Machine-learning estimates, not calculations

compound & theory & remark & result \\
\hline
Fm-3m NbC(100) on Pm-3m HfIr3(100) & ML-r²SCAN+rVV10 & - & work of interfacial separation 3.81 J/m2 \\
LaCd(110) [Pm$\bar{3}$m]/ThTe(110) [Pm$\bar{3}$m] interface & ML-r²SCAN+rVV10 & - & work of interfacial separation 1.75 J/m2 \\
Pt$_2$Si(112) [I4/mmm]/SrWO$_4$(001) [I4$_1$/a] interface & ML-r²SCAN+rVV10 & this method failed a lab check: work of separation & work of interfacial separation 0.49 J/m2 \\
ZrW$_2$(100) [Fd$\bar{3}$m]/CsCl(100) [Pm$\bar{3}$m] interface & ML-r²SCAN+rVV10 & this method failed a lab check: work of separation & work of interfacial separation 0.9 J/m2 \\
NdPt$_2$(100) [Fd$\bar{3}$m]/WS$_2$(0001) [P6$_3$/mmc] interface & ML-r²SCAN+rVV10 & this method failed a lab check: work of separation & work of interfacial separation 1.05 J/m2 \\
SrAg$_5$(10$\bar{1}$0) [P6/mmm]/WSi$_2$(101) [I4/mmm] interface & ML-r²SCAN+rVV10 & - & work of interfacial separation 1.95 J/m2 \\
Cu$_2$WS$_4$(001) [I$\bar{4}$2m]/Cu$_2$ZnSnS$_4$(001) [I$\bar{4}$] interface & ML-r²SCAN+rVV10 & - & work of interfacial separation 0.52 J/m2 \\
CoSn(0001) [P6/mmm]/V$_2$AlC(0001) [P6$_3$/mmc] interface & ML-r²SCAN+rVV10 & - & work of interfacial separation 5.16 J/m2 \\
Y(0001) on MoC(10−10) (tungsten carbide structure) & ML-r²SCAN+rVV10 & this method has passed no lab check, and failed one on pairs that react & work of separation (WoS) 4.24 J/m2 \\
Ti$_5$Si$_3$(10$\bar{1}$1) [P6$_3$/mcm]/TaB(111) [Cmcm] interface & ML-r²SCAN+rVV10 & - & work of interfacial separation 4.69 J/m2 \\
VP(10$\bar{1}$0) [P6$_3$/mmc]/Ba$_2$HfS$_4$(001) [I4/mmm] interface & ML-r²SCAN+rVV10 & this method failed a lab check: work of separation & work of interfacial separation 0.5 J/m2 \\
P63/mmc Ta2GaC(0001) on P-6m2 NbN(10-10) & ML-r²SCAN+rVV10 & - & work of interfacial separation 4.29 J/m2 \\
Pt(111)/VB(101) (CrB structure) stack & ML-r²SCAN+rVV10 & this method has passed no lab check, and failed one on pairs that react & work of separation (WoS) 4.55 J/m2 \\
HfGeO$_4$(112) [I4$_1$/a]/ZrO$_2$(101) [P4$_2$/nmc] interface & ML-r²SCAN+rVV10 & - & work of interfacial separation 3.19 J/m2 \\
YF$_3$(101) [Pnma]/InSe(0001) [P6$_3$/mmc] interface & ML-r²SCAN+rVV10 & - & work of interfacial separation 0.29 J/m2 \\
YPt$_3$(100) [Pm$\bar{3}$m]/Hf$_3$Te$_2$(001) [I4/mmm] interface & ML-r²SCAN+rVV10 & - & work of interfacial separation 1.44 J/m2 \\
YbIn(100) [Pm$\bar{3}$m]/WC(10$\bar{1}$0) [P$\bar{6}$m2] interface & ML-r²SCAN+rVV10 & - & work of interfacial separation 3.12 J/m2 \\
Fm-3m LaSe(100) on I4/mmm Na4OI2(001) & ML-r²SCAN+rVV10 & this method failed a lab check: work of separation & work of interfacial separation 0.26 J/m2 \\
YB$_6$(111) [Pm$\bar{3}$m]/HoRh(111) [Pm$\bar{3}$m] interface & ML-r²SCAN+rVV10 & - & work of interfacial separation 2.99 J/m2 \\
Pa(110) [I4/mmm]/Pd$_3$Sn(111) [Pm$\bar{3}$m] interface & ML-r²SCAN+rVV10 & - & work of interfacial separation 3.77 J/m2 \\
Fm-3m Cu(100) on Pm-3m BaSnO3(100) & ML-r²SCAN+rVV10 & this method failed a lab check: work of separation & work of interfacial separation 1.85 J/m2 \\
NaCl(110) [Fm$\bar{3}$m]/CaSnO$_3$(10$\bar{1}$4) [R$\bar{3}$] interface & ML-r²SCAN+rVV10 & - & work of interfacial separation 0.77 J/m2 \\
Hf$_5$Ge$_3$(10$\bar{1}$0) [P6$_3$/mcm]/Y$_2$BiO$_2$(001) [I4/mmm] interface & ML-r²SCAN+rVV10 & - & work of interfacial separation 2.62 J/m2 \\
F-43m ZnSe(110) on P-3m1 Sm2O2Se(01-11) & ML-r²SCAN+rVV10 & - & work of interfacial separation 0.53 J/m2 \\